Surrogate-model predictions

Compound & Space group & Case & Method & Remark & Result \\
\hline
2H-MoS2 & P63/mmc & one Na atom in an interstitial position in the first coordination shell of an extra Be atom between lattice sites & ML-estimated HSE06 & shallow levels aren't counted & +2/+1 thermodynamic level (from VBM) 0.55 eV \\
CuAu-I ordered InGaAs2 & P-4m2 & aluminum on the gallium site next to a vacancy on the indium site, an ordered alloy & ML-HSE06 & - & binding energy (Fermi level at the conduction band's bottom) 0.07 eV \\